| crystal | space group | functional | G-modulus [GPa] |
|---|---|---|---|
| SrGe2I6 | R-3 | ML-r2SCAN+rVV10 | 7.9 |